Estimates from a network trained on simulations.

compound & symmetry & system & functional & remark & result \\
\hline
rhombohedral YLa$_{3}$O$_{6}$ & #148 & P$_{\mathrm{i}}$ & an ML model of the study of a defect (r2SCAN, against HSE06's band edges) & further charges may be stable & formation energy of the defect with the Fermi level at mid-gap, under growth conditions that favour it 2.14 eV \\
SrEu7Er8Te16 & R-3m & - & ML-r2SCAN+rVV10 & - & shear modulus of elasticity 30.8 GPa \\
trigonal AgYF$_{4}$ & #143 & (11$\bar{2}$1) surface & ML-r2SCAN & - & surface energy per unit area 0.66 J m⁻² \\
trigonal Cd$_{3}$Te$_{3}$I & #156 & - & ML-r2SCAN+D4 & - & shear modulus of elasticity 7.6 GPa \\
TiIr on a cadmium telluride (001) substrate & - & - & ML-r2SCAN & - & specific interfacial energy 0.81 J m⁻² \\
rhombohedral BaSiAg$_{4}$Se$_{5}$S$_{11}$ & #166 & - & ML-r2SCAN+rVV10 & without LO-TO splitting & highest optical phonon frequency at Γ 453 cm⁻¹ \\
orthorhombic Sn$_{3}$Cu$_{15}$Ge$_{2}$Se$_{5}$S$_{15}$ & #35 & - & ML-LDA & - & shear modulus of elasticity 27.7 GPa \\
In$_{0.1875}$Al$_{0.125}$Ga$_{0.6875}$As/ZnS$_{0.375}$Se$_{0.3125}$Te$_{0.3125}$ heterojunction grown on GaAs(110) & - & - & ML-HSE06 + SOC & this method failed a lab check & conduction-band edge of the second layer above that of the first layer 0.17 eV \\
trigonal Ga$_{2}$PtPd & #164 & (01$\bar{1}$1) surface & ML-RPBE & - & ΔE_H (RPBE) 0.04 eV \\
BaW2Se8 & Pc & (001) surface & ML-r2SCAN+rVV10 & - & ionization potential 5.04 eV \\
BaAl2PtO5 & P4/mbm & Pt on Ba's site & ML-r2SCAN with HSE06 band edges & further charges may be stable & charge-state transition level (0/-) referenced to the VBM 1.41 eV \\
CsRh5S8 & C2/m & - & ML-r2SCAN+rVV10 & - & effective mass of holes 1.80 mₑ \\
ScTiCuGa & F-43m & - & ML-r2SCAN & - & unscreened plasma frequency 2.37 eV \\
rhombohedral S$_{8}$Te$_{9}$ & #166 & one sulfur and one tellurium atom with their lattice sites swapped, charge: 0 & ML-r2SCAN+rVV10 & - & ΔE for site exchange of a nearby atom pair -0.05 eV \\
cubic AlCu$_{2}$Ca$_{3}$ & #227 & (211) surface & ML-r2SCAN & - & surface energy per unit area 0.78 J m⁻² \\
Bi(0001) on MgF2(100) (rutile structure) & - & - & ML-r2SCAN+rVV10 & this method failed a lab check & interfacial work of separation 0.19 J m⁻² \\
YTiS2 & R3m & - & ML-LDA & - & bulk modulus B 122 GPa \\
In$_{x}$Ga$_{1-x}$As (x = 0.875)/GaAs$_{1-x}$Sb$_{x}$ (x = 0.9375) heterojunction grown on InP(001) & - & - & ML-HSE06 + SOC & this method failed a lab check & valence-band edge of the first layer above that of the second layer -0.68 eV \\
tetragonal Al$_{4}$Ni$_{15}$Mo & #123 & - & ML-r2SCAN & - & formation energy -0.35 eV atom⁻¹ \\
a-Al$_{23}$Te$_{77}$ & - & - & ML-r2SCAN+rVV10 & a learned potential made the glass & density (d) 5.10 g/cm3 \\
triclinic W$_{2}$ULi$_{2}$O$_{10}$ & #2 & (001) surface & ML-r2SCAN & - & ionization potential 8.09 eV \\
Cd4TeSe3 & I-42m & (001) surface & ML-r2SCAN+rVV10 & - & surface energy per unit area 0.54 J m⁻² \\
amorphous Sb22Se78 & - & - & ML-r2SCAN & a learned potential made the glass & static k value 18.3 \\
a-As$_{25}$Ga$_{13}$S$_{48}$Se$_{14}$ & - & - & an ML model of a learned potential & - & mass per unit volume 3.41 g/cm3 \\